Estimates for ideal, clean interfaces

ML-r2SCAN+rVV10 gives a film of Pb (111) on KCl (110) (remark: this method failed a lab check: a work of adhesion's change between two substrates) a reversible work per unit area to separate the interface into two free surfaces of 0.29 J/m2.